Surrogate-model predictions

When the first-neighbour pair formed by Li substituting for Al and the K_Al substitutional defect in wurtzite AlN (P63mc) is calculated with ML-HSE06 (remark: shallow levels aren't counted), the -1/-2 ionization level above the VBM is 2.23 eV.
We ran ML-predicted HSE06 on the nearest-neighbour pair of substitutional Ga on the O site and one Sc atom in place of a host Si atom in α-quartz SiO2 (remark: shallow levels aren't counted) and found that its transition level above valence band (+1/0) is 3.1 eV.